Machine-learning estimates for possibly hypothetical materials (not simulated directly).

Ca1 Rb2 S4 Si1 [Pc] by ML-HSE06 => estimated E_g 4.35 eV
Ru-Ir compound RuIr₃ [Pm3̄m] by ML-PBEsol => bulk resistivity at room temperature 6.5 μΩ·cm
AgMnFeO4 [P2/c], neutral O vacancy, O-rich by ML-r²SCAN => defect formation enthalpy ΔH_f 2.97 eV
O1 Sb1 Y1 Zn1 [P4/nmm], vacancy on the antimony sublattice by ML-r2SCAN with HSE06 band edges (remark: further charges may be stable) => trap level E_t − E_v (+1/0) 0.47 eV
CdBr₂(0001) (P6₃mc) [4H polytype]/MnTe(0001) (P6₃/mmc) stack by ML-r2SCAN+rVV10 with HSE06 band edges => valence band offset E_v(CdBr₂) − E_v(MnTe) -2.49 eV
TiNi/ZnSe(001) by ML-r²SCAN => interface energy 0.20 J/m²
AgGaI4 [P-42c] by ML-r2SCAN+rVV10 => bulk elastic modulus 12.8 GPa
potassium thorium iridium silicide KThIr₃Si₃ [P4/nmm] by ML-r2SCAN+rVV10 => formation energy from the elements -0.86 eV per atom